compound  symmetry  method  result
Y3ScSe2S6  C2  ML-r²SCAN  Debye temperature 332 K
Ba2RhCo3  P6_3/mmc  ML-r²SCAN  cohesive energy 3.77 eV/atom